Machine-learning estimates, not calculations

Crystal; System; Theory; Remark; Transition level above valence band (-1/-2) [eV]
monoclinic HfO2; substitutional Mg on the Hf site as a nearest neighbour of Be occupying one Hf site; ML-estimated HSE06; shallow levels aren't counted; 1.59